Estimates for ideal, clean interfaces

formula  method  remark  work of separation [J/m²]
P-421m BaS3(001) on R-3m NaHF2(01-12)  estimated r²SCAN+rVV10  -  0.27
argon(100) (Fm3̄m) covered by lanthanum aluminate (100) (Pm3̄m)  estimated r²SCAN+rVV10  -  0.18
Im-3m Li(110) on Fm-3m RbBr(100)  estimated r²SCAN+rVV10  this method failed a lab check: work of separation  0.24
platinum(001)/Ti-terminated Mn5Si3-type pentatitanium trisilicide (0001) interface  estimated r²SCAN+rVV10  this method has passed no lab check, and failed one on pairs that react  5.86
sodium hydride (100) (Fm3̄m) covered by tantalum diarsenide (201̄) (C2/m)  estimated r²SCAN+rVV10  this method failed a lab check: work of separation  0.48
Pm-3m SmRh(110) on P-4m2 InGaAs2(112) [zincblende (110)]  estimated r²SCAN+rVV10  this method failed a lab check: work of separation  1.95
calcium telluride (100) (Fm3̄m) covered by YPt₂(110) (Fd3̄m)  estimated r²SCAN+rVV10  this method failed a lab check: work of separation  1.35
P63/mmc Na3Sb(10-10) on R3m InSe(0001)  estimated r²SCAN+rVV10  -  0.27